According to ML-HSE06, a Zr-on-Se antisite (Zr$_{Se}$) in SrZrSe$_{3}$ (strontium zirconium selenide) [Pnma] (remark: further charges may be stable) has a trap level E$_{t}$ − E$_{v}$ (0/-) of 1.20 eV.
At the ML-r2SCAN+rVV10 level, C$_{6}$N$_{2}$Se$_{2}$Te$_{2}$Br$_{2}$ [P2$_{1}$/c] shows a hole mass of 1.07 m0.
At the ML-r2SCAN+U level, Mg14MnInO16 [Pmmm] shows an effective mass of electrons of 0.53 m0.
At the ML-r2SCAN level, a (30$\bar{1}$)-oriented Ca$_{3}$GePt$_{7}$S$_{10}$ surface [P$\bar{1}$] (from the bulk band edges) shows a VBM depth below vacuum of 5.29 eV.